an ML model of a dielectric-dependent hybrid + spin-orbit coupling predicts that LaInO3/LaGa0.5In0.5O3 on PrScO3(001) (remark: this method failed a lab check) has a band offset CBM(LaGa$_{0.5}$In$_{0.5}$O$_{3}$) − CBM(LaInO$_{3}$) of 0.12 eV.
ML-r2SCAN+rVV10 with HSE06 band edges gives the Pt$_{3}$Sn (111)/wolframite-structured MgWO$_{4}$ (010) interface an E$_{c}$ − E$_{F}$ at the interface of 1.31 eV.
ML-r2SCAN+rVV10 predicts that CdCu2GeS2O2 (I-42m) has an E$_{form}$ of -0.82 eV per atom.
ML-r2SCAN with HSE06 band edges predicts that an IrSi/ZnO (000-1) stack (remark: this method failed a lab check) has an E$_{c}$ − E$_{F}$ at the interface of 0.21 eV.
ML-DFT-r2SCAN gives Na4CaP6O18 (C2/c) a direction-averaged coefficient of linear thermal expansion (CLTE) at 300 K of 15.5 ×10⁻⁶ K⁻¹.
ML-r2SCAN+rVV10 predicts that K(110) on TiO2(110) (rutile structure) (remark: this method failed a lab check) has an ideal work of separation of 1.50 J m-2.
ML-DFT-r2SCAN gives Ca$_{4}$LaYTe$_{2}$ (Pm) a compression modulus of 30.6 GPa.
ML-DFT-r2SCAN predicts that Sr$_{2}$AuO$_{3}$ (010) (Cmcm) (from the bulk band edges) has an ionization potential of 3.25 eV.
ML-r2SCAN+rVV10 predicts that amorphous Si61Al27Zr12 oxynitride with 36% N (remark: a learned potential made the glass) has a modulus of elasticity in tension of 144 GPa.
ML-r2SCAN+rVV10 predicts that the Ir (111)/δ-MoN-structured MoN (10−10) interface (remark: this method failed a lab check) has an ideal work of separation of 3.26 J m-2.
ML-r2SCAN+rVV10 with HSE06 band edges gives the TiN (001)/bixbyite-structured Sc$_{2}$O$_{3}$ (110) interface an E$_{c}$ − E$_{F}$ at the interface of 1.50 eV.
ML-DFT-r2SCAN predicts that Ca$_{3}$PN (100) (Pnma) (from the bulk band edges) has an ionization potential of 1.90 eV.